| formula | space group | functional | ε(0) |
|---|---|---|---|
| La12OCl34 | P-1 | ML-DFT (r2SCAN) | 11 |
| CsSbClF3 | I-42m | ML-DFT (r2SCAN) | 13 |
| Mo3O4 | I4_1/amd | ML-r2SCAN, with HSE06's ε∞ | 14 |
| Lu6Y4Te15 | R-3c | ML-DFT (r2SCAN) | 15 |
| Ga4GeAsPSe | I-42m | ML-r2SCAN and r2SCAN+rVV10 | 14 |
| La2Co3As4P3O21 | Cc | ML-r2SCAN+U and HSE06 | 10 |
| YCuSe2 | C2/m | ML-DFT (r2SCAN) | 15 |
| BaSn(AsO4)2 | P-3 | ML-DFT (r2SCAN) | 11 |
| YbBrF | P4/nmm | ML-DFT (r2SCAN) | 10 |
| RbFeSiO4 | P2_1 | ML-r2SCAN+U and HSE06 | 7 |
| BaGeAs2 | I-42d | ML-DFT (r2SCAN) | 21 |
| C15H15N3OS | P-1 | ML-hybrid DFT (HSE06) | 4.1 |
| H13C9SN2O7 | P21 | ML-r2SCAN and r2SCAN+rVV10 | 4.3 |
| Ba2GeSe4 | P2_1/m | ML-r2SCAN and r2SCAN+rVV10 | 13 |
| KTlCdF6 | P312 | ML-r2SCAN and HSE06 | 5.9 |
| BeSeO3·H2O | P2_12_12_1 | ML-DFT (r2SCAN) | 5.7 |
| NbBr4 | C2/m | ML-r2SCAN and r2SCAN+rVV10 | 8 |
| MgCa2O3 | Imm2 | ML-DFT (r2SCAN) | 12 |
| La2MgHfO6 | P21/c | ML-DFT (r2SCAN) | 26 |
| Be3Cu3B2As6O24 | Ibca | ML-PBE0 | 7 |
| SrLu4O7 | Pnma | ML-DFT (r2SCAN) | 20 |
| BiGaF6 | P-1 | ML-r2SCAN and HSE06 | 12 |
| Tl2MnTe2 | Ibam | ML-r2SCAN+rVV10 and HSE06 | 22 |
| MnIF5·2H2O | Imma | ML-r2SCAN+U and HSE06 | 7 |
| Ba4CaSn3F22 | P1 | ML-DFT (r2SCAN) | 9 |
| SrMo2O7 | P21 | ML-hybrid DFT (HSE06) | 7 |
| Sr4GeS5 | I4 | ML-r2SCAN and r2SCAN+rVV10 | 27 |
| AgZnInS3 | Cm | ML-r2SCAN and r2SCAN+rVV10 | 9 |
| C6H4O4N2·H2O | P-1 | ML-r2SCAN and r2SCAN+rVV10 | 4.5 |
| ScCuO3 | Pbcm | ML-DFT (r2SCAN) | 19 |
| LiAsN2 | I-42d | ML-DFT (r2SCAN) | 9 |
| MgAl4As4S | R3m | ML-DFT (r2SCAN) | 10 |